Properties predicted by machine learning for materials that may not exist.

According to ML-HSE06, on the structure from r²SCANh, In6Fe3Bi3N2O15 (P63/mmc) has an ε∞ (HSE06) of 5.05.
At the ML-r2SCAN meta-GGA level, hexagonal Mg2Ga2Se4S (P6_3mc, #186) shows an electronic dielectric permittivity εel (r2SCAN meta-GGA) of 5.90.
At the ML-HSE06 hybrid DFT level, SrAgF4 (C2/m) shows an optical dielectric constant of 2.51.
At the ML-r2SCAN meta-GGA level, triclinic Li2Cd3Te4 (P1, #1) shows an optical dielectric constant of 6.26.
At the ML-r2SCAN meta-GGA level, triclinic CsGaUO2(PO4)2 (P-1, #2) shows an optical dielectric constant of 2.68.
At the ML-r2SCAN meta-GGA level, triclinic HgInGaSe2S2 (P1, #1) shows an optical dielectric constant of 6.76.
According to ML-r2SCAN meta-GGA, triclinic Hf4Fe3RhAl3H18 (P-1, #2) has an electronic dielectric permittivity εel (r2SCAN meta-GGA) of 11.6.
At the ML-HSE06 hybrid DFT level, orthorhombic Cs9Dy12Ge5P3S40 (Pnma, #62) shows an optical dielectric constant of 4.66.
According to ML-r2SCAN meta-GGA, Ba2Y(BO3)2Cl (P21/m) has an electronic dielectric permittivity εel (r2SCAN meta-GGA) of 3.10.
At the ML-r2SCAN meta-GGA level, trigonal Ca4U2O9 (P-3c1, #165) shows an electronic dielectric permittivity εel (r2SCAN meta-GGA) of 3.95.
According to ML-r2SCAN meta-GGA, Na2SnO3 (Cmcm) has an electronic dielectric permittivity εel (r2SCAN meta-GGA) of 2.96.
At the ML-r2SCAN meta-GGA level, monoclinic Mg2PrSbO6 (P2_1/c, #14) shows an optical dielectric constant of 3.70.